{"compound": "CaSiF6", "space_group": "Fm-3m", "method": "ML-HSE", "predicted energy band gap [eV]": 9.91}
{"compound": "O12 P4 S1 Se1(111) slab", "space_group": "P21212", "system": "from the bulk band edges", "method": "ML-HSE", "VBM depth below vacuum [eV]": 9.32}
{"compound": "YGa3O6", "space_group": "P2/c", "method": "ML-HSE06, on the structure from r²SCAN", "high-frequency relative permittivity": 3.59}
{"compound": "trigonal Pr2O2Se(0001)/tetragonal AgAlS2(110) interface", "method": "ML-r²SCAN+rVV10", "remark": "this method failed a lab check", "ideal work of separation [J m⁻²]": 1.01}
{"compound": "monoclinic Pt5Se4(001) contact to rhombohedral NaErS2(10-14)", "method": "ML-r²SCAN+rVV10 with HSE06 band edges", "remark": "this method failed a lab check; 4f levels left out", "Schottky barrier Φ_n [eV]": 1.78}
{"compound": "TiB2", "space_group": "Fddd", "system": "(101) surface", "method": "ML-RPBE", "RPBE adsorption energy of H [eV]": -0.65}
{"compound": "face-centered cubic palladium", "system": "single tantalum impurity atom", "method": "ML-r²SCAN", "ΔH_sol (elemental solute reference) [eV]": -2.93}
{"compound": "amorphous Si53K24Fe23 oxynitride with 18% N", "method": "ML-r²SCAN with HSE06's shift", "remark": "a learned potential made the glass; this method failed a lab check", "predicted Tauc band gap [eV]": 4.27}
{"compound": "K2 Li2 O4 Si1", "space_group": "P-1", "method": "ML-r²SCAN", "electron effective mass m* [mₑ]": 0.52}
{"compound": "amorphous As39Se61", "method": "ML-r²SCAN+D3", "remark": "a learned potential made the glass", "formation energy per atom (ΔE_f) [eV/atom]": -0.02}
{"compound": "Ag-Au compound Ag7Au2", "space_group": "P-31m", "method": "ML-r²SCAN", "predicted energy band gap [eV]": 0.00}
{"compound": "La-Au-Pd compound LaAu11Pd", "space_group": "C2/m", "method": "ML-r²SCAN", "G [GPa]": 22.2}
{"compound": "SrLu2GeO6", "space_group": "C2/c", "system": "at 300 K", "method": "ML-r²SCAN", "isotopically pure lattice thermal conductivity [W/m·K]": 3.03}
{"compound": "rhenium aluminum silicide ReAlSi", "space_group": "R-3m", "method": "ML-r²SCAN", "bulk modulus B [GPa]": 221}
{"compound": "potassium lanthanum neptunium sulfide K2LaNpS4", "space_group": "P2/m", "system": "nickel substitutional on neptunium, under the most favorable growth conditions for the defect", "method": "ML-r²SCAN with HSE06 band edges", "remark": "further charges may be stable", "defect formation energy with E_F halfway between the VBM and CBM [eV]": 1.51}
{"compound": "NaTaO3/Ca0.5Ba0.5SnO3 heterostructure, coherently strained to (001)-oriented GdScO3", "method": "an ML model of a dielectric-dependent hybrid with spin–orbit coupling", "remark": "this method failed a lab check", "ΔE_c (Ba0.5Ca0.5SnO3 relative to NaTaO3) [eV]": -0.36}
{"compound": "Mo3Ru gate on a-HfO2", "method": "ML-r²SCAN", "remark": "a learned potential made the glass; this method failed a lab check", "WF_eff [eV]": 3.93}
{"compound": "scandium tantalum nitride ScTa5N6", "space_group": "C2/m", "system": "(51-1) surface", "method": "an ML model of the study of adsorption in HSE06+D4 (starting from r²SCAN's structures)", "ΔE_ads(CO) at the HSE06-D4 level [eV]": -1.85}
{"compound": "Po2 Rb3 S2 Ta1", "space_group": "Fmm2", "method": "ML-r²SCAN", "r2SCAN-calculated ε_inf": 4.26}
{"compound": "Au(100)/single-layer SnSe contact", "method": "ML-r²SCAN+rVV10 with HSE06 band edges", "remark": "this method failed a lab check", "Schottky barrier Φ_n [eV]": 0.85}
{"compound": "hexagonal Co(0001) contact to hexagonal MnTe(0001)", "method": "ML-r²SCAN+rVV10 with HSE06 band edges", "remark": "this method failed a lab check", "Schottky barrier Φ_n [eV]": 0.90}
{"compound": "Ca3 Cd1 Mg1 Mn3 S8", "space_group": "P21", "method": "ML-HSE", "high-frequency relative permittivity": 4.86}
{"compound": "gallium aluminum selenide GaAlSe3", "space_group": "C2/m", "system": "(010) surface, from the bulk band edges", "method": "ML-HSE", "VBM depth below vacuum [eV]": 6.16}
{"compound": "barium nickel phosphide BaNi5P", "space_group": "Pmmm", "method": "ML-r²SCAN", "predicted energy band gap [eV]": 0.00}